Surrogate-model predictions

{"compound": "CuAl2(211) (I4/mcm) grown on PtGe2(110) (Pnnm)", "method": "surrogate r²SCAN+rVV10", "work of separation [J/m²]": 1.75}
{"compound": "LaPb3(111) (Pm-3m) grown on Ni2In3(0001) (P-3m1)", "method": "surrogate r²SCAN+rVV10", "work of separation [J/m²]": 1.44}
{"compound": "CoSn2(101) (I4/mcm) grown on ZrO2(111) (Fm-3m)", "method": "surrogate r²SCAN+rVV10", "remark": "this method failed a lab check: work of separation", "work of separation [J/m²]": 0.41}
{"compound": "Mo3Ge(100) (Pm-3n) grown on Li2Te(110) (Fm-3m)", "method": "surrogate r²SCAN+rVV10", "remark": "this method failed a lab check: work of separation", "work of separation [J/m²]": 1.05}